| compound | symmetry | theory | valence band maximum below the vacuum level [eV] |
|---|---|---|---|
| PaPO5(10-1) surface | C2/c, monoclinic | ML-DFT-r2SCAN | 7.64 |
| Mn2Sc2S5(101) surface | C222_1, orthorhombic | ML-r2SCAN+rVV10 | 5.46 |
| Ca2GeS4(10-1) surface | P2_1/m, monoclinic | ML-DFT-r2SCAN | 5.04 |
| Sn2Ge2AsP3(30-1) surface | C2, monoclinic | ML-DFT-r2SCAN | 5.14 |